# Properties predicted by machine learning for materials that may not exist (not calculations)

formula, theory, interfacial dipole energy [eV]
R-3c AlF3(01-12) on a Pnma Sr3SiO(100) substrate, ML-r2SCAN+rVV10, 2.2
P63/mmc ScAl3C3(0001) on a P4/nmm Ba2OTe(001) substrate, ML-r2SCAN+rVV10, 0.2
Pm-3m Ca3SnO(100) on a R-3m Sr2NBr(10-14) substrate, ML-r2SCAN+rVV10, 0.6
R-3c InF3(10-14) on I41/a AgTcO4(112), ML-r2SCAN+rVV10, 1.3
Pbcn Mo2C(101) on a P-4m2 InGaP2(100) [zincblende (110)] substrate, ML-r2SCAN+rVV10, -0.5
Fm-3m CoSi2(111) on a Pnma LaYO3(100) substrate, ML-r2SCAN+rVV10, 2.7
"Imm2 Cu2SnTe3(010) on a Fm-3m CaS(100) substrate, coincidence cell 2", ML-r2SCAN+rVV10, 0.7
Fm-3m Cs2PbCl6(110) on a Fm-3m BaO(100) substrate, ML-r2SCAN+rVV10, 2.4
"F-43m AlP(110) on a Pmc21 ScAlN2(110) [wurtzite (10-10)] substrate, coincidence cell 3", ML-r2SCAN+rVV10, 2.2
P-31m PbSb2O6(10-12) on Fd-3m C(111), ML-r2SCAN+rVV10, -0.2
Fm-3m NaCl(110) on a C2/c LaNbO4(110) substrate, ML-r2SCAN+rVV10, 1.1
P42/mnm MgF2(100) on P-43m Cu3TaS4(110), ML-r2SCAN+rVV10, 0.2